Surrogate-model predictions

Crystal; Functional; Remark; Work of separation [J/m²]
P6/mmm LaGa2(0001) on P4/nmm Ba2OTe(001); estimated r²SCAN+rVV10; this method failed a lab check: work of separation; 0.65
Au(110) on top of CuS2(110); estimated r²SCAN+rVV10; -; 1.3
Co2MnGa(110) on top of ZrTe2(0001); estimated r²SCAN+rVV10; -; 1.07
BaPdS2(110) on top of Li3N(11-20); estimated r²SCAN+rVV10; -; 1.2
Ir(001)/rutile-structured MgF2(100) interface; estimated r²SCAN+rVV10; this method failed a lab check: a work of adhesion's change between two substrates; 0.53
AlTi4N3(0001) on top of TaB2(10-11); estimated r²SCAN+rVV10; -; 4.71
ThSe(100) on top of Lu2Si2O7(110); estimated r²SCAN+rVV10; this method failed a lab check: work of separation; 0.81
TiO2(100) (P4_2/mnm) on top of Ge(100); estimated r²SCAN+rVV10; -; 0.8
ScGe2(010) on top of Ag(111); estimated r²SCAN+rVV10; -; 1.93
Pm-3m ScPt(110) on Fm-3m Ir(110); estimated r²SCAN+rVV10; -; 4.6
cubic C(100) on top of Sr2ZnN2(001); estimated r²SCAN+rVV10; -; 1.36
Bi4Se3(0001) on top of TaSb2(10-1); estimated r²SCAN+rVV10; -; 0.45
PdCoO2(0001) on top of K2Te(111); estimated r²SCAN+rVV10; this method failed a lab check: work of separation; 1.48
LaRh2(110) on top of IrO2(100); estimated r²SCAN+rVV10; -; 4
Pm-3n V3Sb(100) on Fm-3m Ni(110); estimated r²SCAN+rVV10; -; 4.61
PdTe(0001) on top of YH2(111); estimated r²SCAN+rVV10; -; 2.01
Bi2OS2(001) on top of NaYS2(10-14); estimated r²SCAN+rVV10; -; 0.84
P63/mmc TaS2(0001) on R3m MoS2(0001); estimated r²SCAN+rVV10; this method failed a lab check: work of separation; 0.39
MgB9N(0001) on top of Mg2Sn(111); estimated r²SCAN+rVV10; -; 1.02
SrSe(100) on top of cubic C(111); estimated r²SCAN+rVV10; -; 1
Ba(110)/β-NaFeO2-structured LiGaO2(100) interface; estimated r²SCAN+rVV10; this method failed a lab check: a work of adhesion's change between two substrates; 2.27
ScPt3(100) on top of SrTiN2(001); estimated r²SCAN+rVV10; this method failed a lab check: work of separation; 2.13
Pm-3m BaSnO3(110) on Pnma PrScO3(001); estimated r²SCAN+rVV10; -; 3
Pd4S(110) on top of Ta2B(101); estimated r²SCAN+rVV10; -; 5.23
Mg2Si(110) on top of tetragonal PbTiO3(100); estimated r²SCAN+rVV10; -; 1.31
AlN(11-20) on top of KAgO(110); estimated r²SCAN+rVV10; -; 1.19
TaC(100) on top of CaH2(100); estimated r²SCAN+rVV10; this method failed a lab check: work of separation; 1.71
HfC(100) on top of PrPt2(111); estimated r²SCAN+rVV10; -; 2.46
Ta5Ge3(110) on top of Cs2ZrCl6(110); estimated r²SCAN+rVV10; this method failed a lab check: work of separation; 0.59
MnBi(10-10) on top of ThSe(100); estimated r²SCAN+rVV10; -; 1.13
Ta5Si3(110) on top of RhF3(01-12); estimated r²SCAN+rVV10; this method failed a lab check: work of separation; 3.51
Sr(001)/fluorite-structured NiSi2(111) interface; estimated r²SCAN+rVV10; this method has passed no lab check, and failed one on pairs that react; 1.85